Estimates, from a fitted model

Columns: ML-estimated lattice constant a [Å]; ML-estimated rigidity modulus [gigapascals]; ML-estimated Debye temperature θ_D [K]; ML-estimated melting point [K]; ML-estimated highest Γ-point phonon frequency [cm^-1]
Er12Fe2.79In2.21 (I4/mmm, tetragonal) = 10.57, 31, 210, 1276, 190
O4 Rh1 Y1 (I4_1/amd, tetragonal) = 7.46, 61, 440, 1748, 730
LiGeI3 (R3m) = 7.14, 7.3, 140, 571, 250
C1 N1 V3 (Pm-3m, cubic) = 3.436, 140, 660, 2372, 750
Ca3 Mo2 O9 Tb1 (P6_3/mmc, hexagonal) = 6.90, 58, 470, 1883, 780
Ca4 Co3 Li1 N6 (Im-3m, cubic) = 5.434, 45, 420, 1454, 890
Ni1 O4 P2 (P4/ncc, tetragonal) = 8.69, 33, 440, 1120, 1100
Al1 Ca1 H1 Sn1 (P3m1, trigonal) = 4.370, 31, 330, 967, 1100
Fe1 O6 Ti2 Zn1 (R-3, rhombohedral) = 5.088, 64, 530, 1607, 720
InCuBr4 (I-4) = 5.863, 7.8, 140, 610, 220
TbZnSbO (P4/nmm) = 4.076, 29, 250, 1706, 400
Ni0.2Mg0.8O (R-3m, rhombohedral) = 3.640, 120, 840, 2670, 560
H6 K2 Ti1 (P-3m1, trigonal) = 6.48, 17, 390, 876, 1700
Eu1 H3 Na1 (Pm-3m, cubic) = 4.183, 24, 350, 928, 960
Sr0.9Ce0.1GeAu3 (P4/nmm, tetragonal) = 7.39, 24, 170, 1216, 200
Eu1 Si1 Tl1 (P6_3/mmc, hexagonal) = 4.498, 25, 180, 1217, 280